Estimates, from a fitted model

# ML-estimated fusion temperature [kelvins]; ML-estimated thermal conductivity λ [W/m·K]; ML-estimated formation enthalpy [eV/atom]; ML-estimated mean atomic volume [Å^3]; ML-estimated Debye temperature θ_D [K]
CCe is 2133 10.6 -0.47 18.9 286
ZnAsS3 is 834 1.55 -0.43 22 245
Br3CsMg is 811 0.57 -2.00 33 137
BaNi2 is 1161 11.0 -0.06 20 177
Al8Se is 1047 42.3 -0.18 18.1 406
Ag15S4 is 1053 3.05 -0.03 18.1 177
Rb3PrF6 is 1267 1.10 -3.48 21 220
Ti1.1Mg1.9 is 1195 21.6 0.00 20 405
Al8Co3 is 1444 10.8 -0.42 13.9 596
CsCuIn4 is 678 24.6 -0.19 28 168
C2/c CsAlS2O8 is 1010 2.20 -2.17 14.5 364
hexagonal Ti0.837Nb0.093S (P63/mmc) is 1910 4.47 -1.52 15.6 503
Cs2PtBr4Cl2 is 745 0.53 -1.31 32 118
Dy2TlBr7 is 887 0.443 -1.90 33 125
cubic perovskite RbSrF3 is 1372 2.33 -3.67 20 296
LiLaHo2GeO7 is 1904 1.84 -3.25 13.1 422